Surrogate-model predictions

At the estimated r2SCAN+rVV10 level, orthorhombic CrB(010) with an α-W(110) overlayer shows a work of separation of 5.7 J/m².

According to estimated r2SCAN+rVV10, hexagonal WN(0001) with a face-centered cubic Pd(100) overlayer has a work of separation of 5.3 J/m².